Machine-learning estimates, not calculations

compound, functional, remark, result
MgTe2O5(010) covered by PtGe(001), ML-predicted r2SCAN+rVV10, this method failed a lab check: work of separation, interface separation energy 0.82 J/m2
Ti3B4(001) covered by Tl(0001), ML-predicted r2SCAN+rVV10, -, interface separation energy 1.86 J/m2
ScAs(100) covered by cubic NbN(100), ML-predicted r2SCAN+rVV10, -, interface separation energy 1.26 J/m2
Zn(0001) bonded to MgAl2O4(001) (spinel type), ML-predicted r2SCAN+rVV10, this method failed a lab check: a work of adhesion's change between two substrates, work of interfacial separation per unit area 0.43 J/m2
SrBiO3(10-1) covered by MgAu(110), ML-predicted r2SCAN+rVV10, this method failed a lab check: work of separation, interface separation energy 2.21 J/m2
Fm-3m Ni(111) on Fm-3m LaP(100), ML-predicted r2SCAN+rVV10, this method failed a lab check: work of separation, interface separation energy 2.51 J/m2
Re(0001) bonded to Ti-ended PbTiO3(100) (tetragonal perovskite type), ML-predicted r2SCAN+rVV10, this method failed a lab check: a work of adhesion's change between two substrates, work of interfacial separation per unit area 2.03 J/m2
Sn(100) bonded to ZrC(110) (rock salt type), ML-predicted r2SCAN+rVV10, "this method has passed no lab check, and failed one on pairs that react", work of interfacial separation per unit area 2.69 J/m2
NiAs(10-10) covered by CaAg(001), ML-predicted r2SCAN+rVV10, -, interface separation energy 1.97 J/m2
Pd3Sn(111) covered by Rh(111), ML-predicted r2SCAN+rVV10, -, interface separation energy 3.62 J/m2
A15 W(100) covered by Ni3Si(100), ML-predicted r2SCAN+rVV10, -, interface separation energy 6.15 J/m2
BaI2(001) covered by CaI2(0001), ML-predicted r2SCAN+rVV10, -, interface separation energy 0.14 J/m2